These calculated values have been blurred a little, so none is exact.

The short answer is that the approximate DFT-r2SCAN unrelaxed work of separation for IrPt in contact with SiO2 (remark: a learned potential made the glass) is about 0.78 J/m².
The predicted unrelaxed work of separation for 1L-HfS2 contacted by IrO2(110), using approximate r2SCAN+rVV10, is about 0.3 J/m².
Approximate DFT-r2SCAN predicts the unrelaxed work of separation for W3Mo in contact with SiO2 (remark: a learned potential made the glass) to be about 1.25 J/m².
The short answer is that the approximate r2SCAN+rVV10 unrelaxed work of separation for monolayer WSe2 on Sn(100) is 0.56 J/m².
Approximate DFT-r2SCAN predicts the unrelaxed work of separation for crystalline Hf3NbC4 in contact with Al2O3, interfacial oxygen 2 nm⁻² (remark: a learned potential made the glass) to be 3.71 J/m².
With the approximate DFT-r2SCAN functional, the unrelaxed work of separation for Hf3Zr on amorphous SiO2 (remark: a learned potential made the glass) works out to about 3.47 J/m².
